Estimated by a model fitted to DFT

crystal & symmetry & system & method & result \\
\hline
wurtzite BeO & P63mc & As on Be's site next to interstitial Na & estimated HSE06 & binding energy of the complex (positive if bound) for (As(Be)–Na(i))^••• formed from As(Be)^•• + Na(i)^• -1.45 eV \\
4H-SiC & #186 & complex formed by a substitutional vanadium impurity at the carbon site and the hydrogen interstitial & ML-HSE06 & binding energy of the complex (positive if bound) for (vanadium(C)–H(i))^•• formed from vanadium(C)^• + H(i)^• 0.51 eV \\
ZrSiO4 & #141 & Cd(Zr)–Sn(Si) & ML-estimated HSE06 & binding energy of the complex (positive if bound) for (Cd(Zr)–Sn(Si))′ formed from Cd(Zr)′ + Sn(Si)^× 0.22 eV \\
diamond cubic Si & Fd-3m & Ag on Si's site next to interstitial vanadium (V, which isn't a vacancy) & estimated HSE06 & binding energy of the complex (positive if bound) for p-type limit, EF = Ev 0.9 eV \\
α-Al2O3 & - & Hf(Al)–Sn(Al) & estimated HSE06 & binding energy of the complex (positive if bound) for (Hf(Al)–Sn(Al))^•• formed from Hf(Al)^• + Sn(Al)^• -0.41 eV \\
rutile SnO2 & P42/mnm & C on O's site next to interstitial H & estimated HSE06 & binding energy of the complex (positive if bound) for p-type limit, EF = Ev -1.63 eV \\
InGaZnO4 & #10 & As(Zn)–Ga(Zn), an ordered alloy & ML-HSE06 & binding energy of the complex (positive if bound) for neutral defects -0.25 eV \\
bixbyite In2O3 & - & V(O)–Na(i) & estimated HSE06 & binding energy of the complex (positive if bound) for Fermi level at the host's own trapped hole's level -0.65 eV \\
alpha-quartz SiO2 & P3221 & As on Si's site next to interstitial N & ML-predicted HSE06 & binding energy of the complex (positive if bound) for (As(Si)–N(i))′′ formed from As(Si)′ + N(i)′ -0.42 eV \\
CuAu-I ordered In0.5Ga0.5As & - & Si(Ga)–N(i), an ordered alloy & ML-HSE06 & binding energy of the complex (positive if bound) for neutral defects 1.05 eV \\
HfO2 & #29 & F(O)–Ni(i) & ML-HSE06 & binding energy of the complex (positive if bound) for (F(O)–Ni(i))^× formed from F(O)^• + Ni(i)′ 0.49 eV \\
wurtzite GaN & P63mc & La on Ga's site next to P on N's site & ML-predicted HSE06 & binding energy of the complex (positive if bound) for neutral defects -0.38 eV \\
alpha-Ge & - & S(Ge)–Cr(i) & ML-predicted HSE06 & binding energy of the complex (positive if bound) for neutral defects 1.39 eV \\
monoclinic ZrO2 & #14 & C(O)–Mn(Zr) & ML-predicted HSE06 & binding energy of the complex (positive if bound) for (C(O)–Mn(Zr))^•• formed from C(O)^••• + Mn(Zr)′ 2.79 eV \\
β-Si3N4 & - & As(N)–O(N) & estimated HSE06 & binding energy of the complex (positive if bound) for EF = Ev + Eg/2 0.21 eV \\
HfZrO4 & Pc & As on O's site next to Fe on Hf's site, an ordered alloy & ML-HSE06 & binding energy of the complex (positive if bound) for (As(O)–Fe(Hf))′′′ formed from As(O)′ + Fe(Hf)′′ 0.32 eV \\
α-quartz GeO2 & P3121 & B on Ge's site next to Cu on Ge's site & ML-HSE06 & binding energy of the complex (positive if bound) for n-type limit, EF = Ec -1.51 eV \\
C & #227 & Ag(C)–H(i) & ML-HSE06 & binding energy of the complex (positive if bound) for (Ag(C)–H(i))^× formed from Ag(C)^× + H(i)^× 3.53 eV \\